Surrogate-model predictions

{"formula": "4H-SiC", "case": "Lu substituting for Si directly beside a single As atom replacing C", "xc": "ML-estimated HSE06", "binding energy (positive if they attract) (As_C(+1) + Lu_Si(-1) → As_C–Lu_Si(0)) [eV]": 0.46}
{"formula": "diamond cubic Si", "sg": "Fd-3m", "case": "In on Si's site next to interstitial vanadium (V, which isn't a vacancy)", "xc": "ML-estimated hybrid DFT (HSE06)", "association energy for neutral pair from neutral constituents (energy cost of separating the pair) [eV]": 1.54}
{"formula": "HfZrO4", "sg": "Pc", "case": "Ge_Zr-W_Zr complex, an ordered alloy", "xc": "ML-predicted HSE06", "energy released by the reaction Ge_Zr(-2) + W_Zr(0) → Ge_Zr–W_Zr(-2) [eV]": 0.1}
{"formula": "α-quartz SiO2", "case": "nearest-neighbor pair of Na in place of one Si atom and Cu substituting for Si", "xc": "ML-estimated HSE06", "fixed-charge binding energy for Cu_Si(-1) + Na_Si(0) → Cu_Si–Na_Si(-1) [eV]": 2.59}